ML-DFT-r2SCAN predicts that Ni2MoPd (#121) has an ε″ (interband, 1 eV) of 44.

ML-DFT-r2SCAN predicts that V4Co5Ni (#123) has an ε″ (interband, 1 eV) of 41.

ML-r2SCAN+rVV10 predicts that Co3BiTe2 (#194) has an ε″ (interband, 1 eV) of 29.

ML-DFT-r2SCAN gives CuSi (P21/c) an ε″ (interband, 1 eV) of 33.

ML-r2SCAN+rVV10 gives Sr15La6Mg9Pd10 (Cmcm) an ε″ (interband, 1 eV) of 34.

ML-DFT-r2SCAN gives SrRhSc2B (I-4m2) an ε″ (interband, 1 eV) of 24.

ML-DFT-r2SCAN gives Ca2NbMo (#123) an ε″ (interband, 1 eV) of 30.

ML-DFT-r2SCAN predicts that W2Co3Si (#194) has an ε″ (interband, 1 eV) of 44.

ML-DFT-r2SCAN gives Y3PdNi2Al3 (#189) an ε″ (interband, 1 eV) of 25.

ML-DFT-r2SCAN predicts that La3Ir2Sn (P4/mmm) has an ε″ (interband, 1 eV) of 35.

ML-DFT-r2SCAN predicts that Au3In4 (#71) has an ε″ (interband, 1 eV) of 37.

ML-DFT-r2SCAN predicts that Ca3ZnIn2 (#164) has an ε″ (interband, 1 eV) of 9.

ML-DFT-r2SCAN gives La2CoZn3 (#194) an ε″ (interband, 1 eV) of 49.

ML-DFT-r2SCAN predicts that Sn3Cu4Sb4 (#164) has an ε″ (interband, 1 eV) of 56.

ML-DFT-r2SCAN predicts that La3BC3 (Cmcm) has an ε″ (interband, 1 eV) of 8.

ML-DFT-r2SCAN predicts that Pd2Au3Al4Fe2 (#65) has an ε″ (interband, 1 eV) of 39.

ML-DFT-r2SCAN gives Fe6RhAl (#123) an ε″ (interband, 1 eV) of 41.

ML-DFT-r2SCAN predicts that Ti3MoIr12 (#123) has an ε″ (interband, 1 eV) of 39.

ML-DFT-r2SCAN gives Li3Sc2Al15 (#166) an ε″ (interband, 1 eV) of 61.

ML-r2SCAN+rVV10 predicts that Nb2IrS6 (#12) has an ε″ (interband, 1 eV) of 4.7.

ML-DFT-r2SCAN gives Ru3Sn2Sb (#148) an ε″ (interband, 1 eV) of 23.

ML-r2SCAN+rVV10 gives Sc2InSe (R-3m) an ε″ (interband, 1 eV) of 25.

ML-DFT-r2SCAN gives Ni3FeN4 (#121) an ε″ (interband, 1 eV) of 42.

ML-DFT-r2SCAN gives HfCuAu2 (#63) an ε″ (interband, 1 eV) of 28.

ML-DFT-r2SCAN gives ScIn4Sn5 (#156) an ε″ (interband, 1 eV) of 81.

ML-DFT-r2SCAN gives Ge2Cu3Al5 (Ibam) an ε″ (interband, 1 eV) of 50.

ML-r2SCAN+rVV10 predicts that CdSnSe (#12) has an ε″ (interband, 1 eV) of 6.

ML-DFT-r2SCAN predicts that Ca2RhPt3Ga4 (#115) has an ε″ (interband, 1 eV) of 42.

ML-DFT-r2SCAN predicts that La2NiAu2 (#12) has an ε″ (interband, 1 eV) of 35.

ML-DFT-r2SCAN predicts that B3MoY (#12) has an ε″ (interband, 1 eV) of 32.

ML-DFT-r2SCAN predicts that CePdGa6 (#123) has an ε″ (interband, 1 eV) of 40.

ML-DFT-r2SCAN predicts that InRhPdAl (#216) has an ε″ (interband, 1 eV) of 8.